Surrogate-model predictions

ML-estimated r2SCAN+rVV10 run on tetragonal Nb5Ge3 (211)/bcc molybdenum (110) finished: work of interfacial separation = 4.4 J m⁻²
ML-estimated r2SCAN+rVV10 run on cubic magnesium sulfide (100)/hexagonal SrCuAs (10-10) finished: work of interfacial separation = 0.7 J m⁻²
ML-estimated r2SCAN+rVV10 run on orthorhombic Ag2BaSnSe4 (010)/cubic lead sulfide (111) finished: work of interfacial separation = 0.4 J m⁻²
ML-estimated r2SCAN+rVV10 run on hexagonal tungsten carbide (10-11)/cubic AuZn (100) finished: work of interfacial separation = 3.2 J m⁻²
ML-estimated r2SCAN+rVV10 run on hexagonal hafnium (10-11)/hexagonal yttrium diboride (11-20) finished: work of interfacial separation = 3.6 J m⁻²
ML-estimated r2SCAN+rVV10 run on Pm-3m TlBr(110) on P-4m2 HgCdTe2(112) [zincblende (110)] finished: work of interfacial separation = 0.3 J m⁻²
ML-estimated r2SCAN+rVV10 run on cubic hafnium carbide (100)/cubic rubidium iodide (100) (remark: this method failed a lab check: work of separation) finished: work of interfacial separation = 0.3 J m⁻²
ML-estimated r2SCAN+rVV10 run on tetragonal niobium arsenide (101)/cubic yttrium antimonide (100) finished: work of interfacial separation = 1.4 J m⁻²
ML-estimated r2SCAN+rVV10 run on bcc lithium (110)/orthorhombic BaAg2 (011) finished: work of interfacial separation = 1 J m⁻²
ML-estimated r2SCAN+rVV10 run on tetragonal titanium aluminide (001)/hexagonal Zr3Al3C5 (0001) finished: work of interfacial separation = 3.7 J m⁻²
ML-estimated r2SCAN+rVV10 run on Pm-3m TiRe(100) on Cmcm CaAg(010) finished: work of interfacial separation = 2.7 J m⁻²
ML-estimated r2SCAN+rVV10 run on Im-3m W(110) on R-3 ZnTiO3(0001) (remark: this method failed a lab check: work of separation) finished: work of interfacial separation = 1.7 J m⁻²
ML-estimated r2SCAN+rVV10 run on Fm-3m Ag(110) on Pm-3m ScAl3(100) finished: work of interfacial separation = 2.2 J m⁻²
ML-estimated r2SCAN+rVV10 run on D0a TaNi3 (010)/orthorhombic La4O4Se3 (100) (remark: this method failed a lab check: work of separation) finished: work of interfacial separation = 2 J m⁻²
ML-estimated r2SCAN+rVV10 run on P213 PdGa(110) on P2/c ZnWO4(010) (remark: this method failed a lab check: work of separation) finished: work of interfacial separation = 0.8 J m⁻²
ML-estimated r2SCAN+rVV10 run on bcc tungsten (100)/hexagonal Mo2GaC (0001) finished: work of interfacial separation = 5.8 J m⁻²